## ZnP4O11 (P-1)
ML-r2SCAN results
r2SCAN Eg w/o SOC: 5.83 eV

## HfCuTlTe2S (Cmcm)
ML-r2SCAN results
r2SCAN Eg w/o SOC: 0.32 eV

## Nb3Pr2Ba6N11 (P2_1/m)
ML-r2SCAN results
remark: 4f levels left out
r2SCAN Eg w/o SOC: 1.90 eV

## PbZrSi2Se6 (P312)
ML-r2SCAN results
r2SCAN Eg w/o SOC: 1.43 eV